Estimated by a model fitted to DFT

ML-estimated r2SCAN+rVV10 predicts that Fm-3m RbBr(100) covered by Pm-3m Ca3SnO(100) has a work of separation of 0.38 J/m².
ML-estimated r2SCAN+rVV10 predicts that Fm-3m Co2FeGa(111) on R-3m Pt3Te4(0001) has a work of separation of 2.32 J/m².
ML-estimated r2SCAN+rVV10 gives P63/mmc Ti2AlC(0001) covered by P4/mmm FePt(100) a work of separation of 4.76 J/m².
ML-estimated r2SCAN+rVV10 gives P63/mmc MoTe2(0001) on R-3m LiCoO2(0001) a work of separation of 0.41 J/m².
ML-estimated r2SCAN+rVV10 predicts that Pm-3m NiAl(110) covered by P63/mmc Ru(0001) has a work of separation of 4.59 J/m².
ML-estimated r2SCAN+rVV10 predicts that P42/mnm SnO2(100) covered by I-42d CuGaS2(101) has a work of separation of 1.11 J/m².
ML-estimated r2SCAN+rVV10 predicts that Pnma Sb2Se3(101) covered by Fm-3m Ir2P(110) (remark: this method failed a lab check: work of separation) has a work of separation of 1.51 J/m².
ML-estimated r2SCAN+rVV10 predicts that P21/m HfSe3(001) covered by C2/c Y2MoO6(010) has a work of separation of 0.32 J/m².